# Properties predicted by machine learning for possibly hypothetical materials

With ML-r2SCAN+rVV10 with HSE06 band edges, we obtain for W(110) on ZrO2(110) (polar orthorhombic hafnia structure) an electron barrier of 1.7 eV. With ML-r²SCAN, we obtain for Al₂Mo₃Ge₄ (C222) a shear modulus of 127 GPa. Calculations on the tetragonal Ba₂SnO₄ (001)/trigonal SiO₂ (101̄0) interface with ML-r2SCAN+rVV10 with HSE06 band edges yield a valence offset (film less substrate) of 1.3 eV. With ML-r2SCAN and r2SCAN+rVV10, we obtain for Zn₂SiSe₄ (I4̄) an electronic permittivity of 6.5.